# Machine-learning estimates for possibly hypothetical materials

We ran ML-r2SCAN with HSE06 band edges on the Pd3B/AlGaN2(0001) contact (remark: this method failed a lab check) and found that its Schottky barrier Φn is 2.03 eV.